Estimated by a model fitted to DFT

- Fm-3m ScS(100) grown on F-43m ZnS(100): estimated r²SCAN+rVV10 (remark: this method failed a lab check: work of separation) work of separation 1.19 J/m²